I-4 ZnIn2Se4(100) on Fm-3m ThO2(111), fit 2 by ML-r2SCAN+rVV10 -> interface dipole barrier 0.23 eV
film of tetragonal HfSiS(001) on chalcopyrite CaGeN2(001) by ML-r2SCAN+rVV10 -> interface dipole barrier 1.33 eV
film of trigonal SnS2(0001) on cubic Ge(100), lattice match 2 by ML-r2SCAN+rVV10 -> interface dipole barrier 1.11 eV
film of cubic KCl(110) on cubic antiperovskite Sr3BiN(110) by ML-r2SCAN+rVV10 -> interface dipole barrier -0.37 eV